Estimates for ideal, clean interfaces

Formula & Functional & Work of separation [J/m²] \\
\hline
CoSi$_2$(110) with a Ru(10$\bar{1}$0) overlayer & ML-estimated r2SCAN+rVV10 & 4.68 \\